# Approximate values from a learned model for materials that may not exist (not simulated directly)

1. aluminum(111) on top of copper gallium sulfide (101): ML-r²SCAN+rVV10 (remark: this method failed a lab check) work of separation 1.01 J/m^2
2. diiridium phosphide (110) on top of aluminum(100): ML-r²SCAN+rVV10 (remark: this method failed a lab check) work of separation 4.06 J/m^2
3. Fm-3m Pd(110) on Fm-3m HgF2(111): ML-r²SCAN+rVV10 (remark: this method failed a lab check) work of separation 1.46 J/m^2
4. gallium arsenide (110) on top of tin telluride (110): ML-r²SCAN+rVV10 (remark: this method failed a lab check) work of separation 0.49 J/m^2
5. Sr3As4(110) on top of hexagonal molybdenum ditelluride (0001): ML-r²SCAN+rVV10 (remark: this method failed a lab check) work of separation 0.35 J/m^2
6. Pm-3m HfRu(110) on Pmn21 Cu2HgSiS4(010): ML-r²SCAN+rVV10 (remark: this method failed a lab check) work of separation 2.26 J/m^2
7. BaB2Se6(001) on top of monoclinic gallium oxide (100): ML-r²SCAN+rVV10 (remark: this method failed a lab check) work of separation 0.30 J/m^2
8. P4/nmm SnO(001) on Fm-3m HfO2(110): ML-r²SCAN+rVV10 (remark: this method failed a lab check) work of separation 0.56 J/m^2